At the ML-DFT-r2SCAN level, a neutral Si vacancy defect (Vac(Si)) in WSi7 (P-6m2, no. 187) (Si-rich growth conditions) shows a unrelaxed formation energy of 2.71 eV.